- AuCrS2 in R3m, migration of the sulfur vacancy, ion charge: -2, path: the easiest: ML-r2SCAN+rVV10 on a learned potential's paths migration energy 1.7 eV
- Ra4ZrO6 in R-3c, Ra migration by the vacancy mechanism, charge: 2, path: the easiest: ML-r2SCAN on a learned potential's paths migration energy 1.4 eV
- magnesium metasilicate (MgSiO3) in P-1, migration of the magnesium vacancy, ion charge: 2, path: the easiest: ML-r2SCAN+U on a learned potential's paths migration energy 1.2 eV
- Sc3IrO7 in Cmcm, migration of the scandium vacancy, ion charge: 3, path: the easiest: ML-HSE06 on a learned potential's paths migration energy 1.5 eV
- yttrium pyrosilicate (Y2Si2O7) in P2_1/c, migration of the yttrium vacancy, ion charge: 3, path: the easiest: ML-HSE06 on a learned potential's paths migration energy 1.6 eV
- Ba4TaN4 in C2/c, migration of the tantalum vacancy, ion charge: 2, path: the easiest: ML-r2SCAN on a learned potential's paths migration energy 2.5 eV
- La8Ge5Te in I-4, Te migration by the interstitial mechanism, path: the easiest: ML-HSE06 on a learned potential's paths migration energy 0.8 eV
- Pu4Pd5Co in P4/mmm, migration of the palladium interstitial, path: the easiest: ML-r2SCAN on a learned potential's paths migration energy 0.4 eV